Surrogate-model predictions

crystal, theory, remark, ideal work of separation [J/m2]
F-43m AlSb(110) on R-3m RbTbS2(10-14), surrogate r2SCAN+rVV10, -, 0.5
film of hexagonal Hf5Ge3 (10-10) on orthorhombic ZrSi (010), surrogate r2SCAN+rVV10, -, 3.57
Imm2 Cu2GeTe3(101) on P-3m1 SrZn2P2(0001), surrogate r2SCAN+rVV10, this method failed a lab check: work of separation, 1
NiAl (110) in contact with OsO2 (110), surrogate r2SCAN+rVV10, "this method has passed no lab check, and failed one on pairs that react", 2.54
film of γ′-Cu3Al (100) on orthorhombic Ca2SiO4 (110), surrogate r2SCAN+rVV10, this method failed a lab check: work of separation, 0.64
film of orthorhombic PtGe (001) on fcc Ag (100), surrogate r2SCAN+rVV10, -, 1.92
Cmcm ZrSi(010) on I4/mmm NbPd3(001), surrogate r2SCAN+rVV10, -, 4.93
film of A15 Nb3Au (100) on C15 ZrW2 (110), surrogate r2SCAN+rVV10, -, 4.99
film of L10 MnPt (110) on tetragonal Hf2Ge (101), surrogate r2SCAN+rVV10, -, 3.47
film of fcc Al (110) on orthorhombic SrSnO3 (001), surrogate r2SCAN+rVV10, this method failed a lab check: work of separation, 2.37
film of zircon-type HfSiO4 (100) on tetragonal ZnSnAs2 (101), surrogate r2SCAN+rVV10, -, 0.53
film of monoclinic As2S3 (010) on tetragonal CdSnP2 (110), surrogate r2SCAN+rVV10, -, 0.35
film of palmierite-type Ba3P2O8 (0001) on antifluorite Li2O (111), surrogate r2SCAN+rVV10, -, 0.54
film of CsCl-type SmRh (100) on hexagonal Pt2Ge (10-11), surrogate r2SCAN+rVV10, -, 3.84
P6322 Ni3N(0001) on Fm-3m Co2MnSi(110), surrogate r2SCAN+rVV10, -, 4.31
Pmc21 ScAlN2(100) [wurtzite (11-20)] on R-3m BaNiF6(11-20), surrogate r2SCAN+rVV10, -, 2.72